Estimates for ideal, clean interfaces

| crystal | functional | remark | separation work [J/m2] |
|---|---|---|---|
| orthorhombic Y₄C₅(010) covered by monoclinic NbAs₂(201̄) | estimated r2SCAN+rVV10 | - | 2.3 |
| trigonal NiTe₂(0001) covered by delafossite PtCoO₂(0001) | estimated r2SCAN+rVV10 | - | 3.4 |
| zircon-type GdVO₄(110) covered by hcp Tl(0001) | estimated r2SCAN+rVV10 | this method failed a lab check: work of separation | 0.5 |
| γ-Sr₂GeSe₄(010) covered by sulvanite-type Cu₃TaTe₄(110) | estimated r2SCAN+rVV10 | - | 0.6 |